Task: estimate the ML-r²SCAN result for tetragonal YZr4N4 (I4/m, tetragonal).
Answer: width of the photon-energy range with hyperbolic dispersion 0.000 eV

Task: estimate the ML-r²SCAN result for tetragonal Ni5Zn4In (P4/mmm, tetragonal).
Answer: width of the photon-energy range with hyperbolic dispersion 0.000 eV

Q: What does ML-r²SCAN give for Nb4C2N (R-3m)?
A: The width of the photon-energy range with hyperbolic dispersion is 0.000 eV.

Task: estimate the ML-r²SCAN result for ZrTiTe3 (P21/m).
Answer: width of the photon-energy range with hyperbolic dispersion 0.000 eV

Q: What does ML-r²SCAN give for orthorhombic MgPt4As3 (Pmma, orthorhombic)?
A: The width of the photon-energy range with hyperbolic dispersion is 0.000 eV.

Q: What does ML-r²SCAN give for triclinic IrMo2 (P-1, triclinic)?
A: The width of the photon-energy range with hyperbolic dispersion is 0.000 eV.

Q: What does ML-r²SCAN give for rhombohedral Fe6ZnP (R-3m, rhombohedral)?
A: The width of the photon-energy range with hyperbolic dispersion is 0.000 eV.

Task: estimate the ML-r²SCAN result for YSi4Ni2SbPd2 (P4/mbm).
Answer: width of the photon-energy range with hyperbolic dispersion 0.000 eV

Q: What does ML-r²SCAN give for tetragonal HfTi2Te4MoAu4 (P4mm, tetragonal)?
A: The width of the photon-energy range with hyperbolic dispersion is 0.000 eV.

Task: estimate the ML-r²SCAN result for ZrTaNb (Imma).
Answer: width of the photon-energy range with hyperbolic dispersion 0.000 eV

Q: What does ML-r²SCAN give for monoclinic Ba7Ta2Cu21S22 (C2, monoclinic)?
A: The width of the photon-energy range with hyperbolic dispersion is 0.006 eV.

Task: estimate the ML-r²SCAN result for trigonal MnCo2PtN (P-31m, trigonal).
Answer: width of the photon-energy range with hyperbolic dispersion 0.000 eV

Task: estimate the ML-r²SCAN result for tetragonal Ba2LaAlGa5Pd3Au3 (P-4m2, tetragonal).
Answer: width of the photon-energy range with hyperbolic dispersion 0.000 eV

Q: What does ML-r²SCAN give for hexagonal Y6MoBi2 (P-62m, hexagonal)?
A: The width of the photon-energy range with hyperbolic dispersion is 0.000 eV.

Q: What does ML-r²SCAN give for CaScGe (Pnma)?
A: The width of the photon-energy range with hyperbolic dispersion is 0.000 eV.

Q: What does ML-r²SCAN give for monoclinic Te2InGe (P21/m, monoclinic)?
A: The width of the photon-energy range with hyperbolic dispersion is 0.004 eV.